| Formula | Space group | Functional | High-frequency dielectric constant |
|---|---|---|---|
| Ra2LaMoO6 | C2/m, no. 12 | ML-r2SCAN+U and HSE06 | 4.68 |
| Mg3TcH7 | P63/mmc | ML-HSE06 | 4.46 |